Estimated by a model fitted to DFT

With ML-estimated HSE06, we obtain for a complex of Nb replacing a Hf atom and substitutional Sr on the Hf sublattice in polar orthorhombic HfO2 a binding energy (positive if they attract) (between neutral defects) of 2.98 eV.
With estimated HSE06, we obtain for Sr substituting for Ga paired with a single Zn atom replacing Ga at nearest-neighbour distance in wurtzite GaN (remark: shallow levels aren't counted) an energy of the -1/-2 transition above the valence band top of 1.46 eV.
Calculations on Ti substituting Si and migrating via a Si vacancy carrying total charge 0 in silicon with estimated r2SCAN yield a long-range migration barrier of 1.79 eV.
Calculations on a nitrogen vacancy paired with a missing nitrogen atom in β-Si3N4 (P63/m) with surrogate HSE06 yield a binding energy (positive if they attract) (v_N(-1) + v_N(-1) → v_N–v_N(-2)) of 0.9 eV.
With ML-estimated HSE06, we obtain for the Ga_O substitutional defect immediately neighbouring the Nb-on-Zr substitution in monoclinic ZrO2 (P21/c) (remark: shallow levels aren't counted) a ε(+6/+4) above the valence band maximum of 1.91 eV.
With ML-HSE06, we obtain for the Ga_O-Cu_i pair in α-Al2O3 (remark: shallow levels aren't counted) a distance of the +2/+1 level below the conduction band of 4.96 eV.
Calculations on sulfur substituting for silicon paired with an extra, interstitial nickel atom in 3C-SiC with estimated HSE06 yield a fixed-charge binding energy (q = +1) of 0.53 eV.
Calculations on the nearest-neighbour pair of a single Li atom replacing Zn and a single Mn interstitial in wurtzite ZnO with ML-predicted HSE06 yield a pair binding energy at total charge +2 of 2.5 eV.